Estimates, from a fitted model

# ML-estimated band gap [eV]; ML-estimated heat of formation [eV per atom]
RbGaSi3Se8 is 2.7 -0.78
SCl4 is 3.3 -0.30
In0.5Al0.5Sb is 1.1 -0.21
Na9Bi13S24 is 1.0 -0.67
Li6Mn3RhF21 is 2.6 -2.73
Cd0.05Ga0.95Sb0.8Te0.2 is 0.8 -0.25
BaCu0.95Cd0.05P2O7 is 3.1 -2.54
ZrS1.88W0.12O6 is 3.7 -2.14
CdTe0.6S0.4 is 1.5 -0.60
Fe0.3Co0.7F3 is 2.7 -2.22
KSn0.95Ge0.05AuS3 is 2.3 -0.66
CsSbP2S6 is 2.9 -0.60
Y0.85Lu0.15SbPd is 0.19 -1.21
Er4Ge2S3O7 is 3.3 -2.86
Al2CdSe2S2 is 3.4 -1.10
Dy(PS2)3 is 2.1 -0.76
InP0.9Sb0.1 is 1.1 -0.32
Ag2HgSiSe4 is 1.5 -0.32
BaO0.55Te0.014Se0.336Ca0.1 is 2.9 -2.54
ZnAl0.94Ga1.06O4 is 5.4 -2.61
KTa3Bi4O12 is 3.3 -2.19
LiCr0.97Mn1.03O4 is 1.4 -2.22
CuGa0.19Al0.81O2 is 3.2 -2.21
La1.94Y0.06Se3 is 1.8 -2.26